Estimated by a model fitted to DFT

compound & system & method & association energy for In_Hf(-1) + v_Hf(-2) → In_Hf–v_Hf(-3) [eV] \\
\hline
m-HfO2 & In on Hf's site next to a vacancy of Hf & estimated HSE06 & 0.08 \\